Properties predicted by machine learning for known or invented materials

Ti3C2Cl2/monolayer PbI2 contact
functional: ML-r²SCAN+rVV10 with HSE06 band edges
remark: this method failed a lab check
Schottky barrier to the conduction band: 0.38 eV

Cmce P(010) on P63/mmc LiO(0001)
functional: ML-r²SCAN+rVV10 with HSE06 band edges
ΔEv (P relative to LiO): 0.83 eV

Li6CrF8 (1 0 1) (#139), from the bulk band edges
functional: ML-HSE06 hybrid DFT
valence band maximum below the vacuum level: 4.42 eV

ZnHfO3 (#148), Hf vacancy defect
functional: ML-r²SCAN with HSE06 band edges
remark: further charges may be stable
charge-state transition level (0/+) referenced to the VBM: 1.37 eV